Rough figures, taken from calculations and perturbed at random

Calculations on a F_{O}-V_{O} pair in monoclinic HfO2 with approximate HSE06 yield a binding energy (positive if they attract) (between neutral defects) of 0.06 eV.
With approximate HSE06, we obtain for a defect pair of vanadium at the Si position and the F interstitial in 4H-SiC a binding energy (positive if they attract) (vanadium_Si(0) + F_i(-1) → vanadium_Si–F_i(-1)) of 0.88 eV.